K2Li2Ni3Sb2S8 (P-4m2, tetragonal) was studied in ML-r2SCAN+rVV10, where its bulk modulus B equals 35.8 GPa. Within ML-r²SCAN, Ge5Te2S8 (P-4, tetragonal) is found to have a bulk modulus B of 17.1 GPa. Within ML-r²SCAN, ScMo13P9 (P-6m2, hexagonal) is found to have a bulk modulus B of 234 GPa. Within ML-r²SCAN, Yb2MnC2 (P-3m1, trigonal) is found to have a bulk modulus B of 81 GPa. Within ML-r²SCAN, CsNb2O4 (Pmmn, orthorhombic) is found to have a bulk modulus B of 82 GPa. NpAg2AsTeS3 (Pmn21, orthorhombic) was studied in ML-r²SCAN, where its bulk modulus B equals 44.4 GPa. Within ML-r2SCAN+rVV10, Ba5Bi4 (Cmce) is found to have a bulk modulus B of 27.9 GPa. Within ML-r²SCAN, La4CoO8 (C2/c, monoclinic) is found to have a bulk modulus B of 126 GPa. Within ML-r2SCAN+U+rVV10, Ce2AlVO6 (P21/c) is found to have a bulk modulus B of 193 GPa. Within ML-r2SCAN+rVV10, Nb2SiO7 (P2/c, monoclinic) is found to have a bulk modulus B of 148 GPa. Within ML-r²SCAN, La3Al (Pmmn, orthorhombic) is found to have a bulk modulus B of 35.3 GPa. Within ML-r²SCAN, SrMn2Al3As3F3 (P4/nmm, tetragonal) is found to have a bulk modulus B of 65 GPa. Be2GaSi2Sb5 (Cc) was studied in ML-r²SCAN, where its bulk modulus B equals 61 GPa. LaYIn3Te3 (Cmce, orthorhombic) was studied in ML-r2SCAN+rVV10, where its bulk modulus B equals 44.6 GPa. Within ML-r2SCAN+U+rVV10, Ti3RuO8 (P2/m, monoclinic) is found to have a bulk modulus B of 241 GPa. Within ML-r2SCAN+rVV10, Zn2Bi19Pt3Au4 (Fmmm, orthorhombic) is found to have a bulk modulus B of 68 GPa.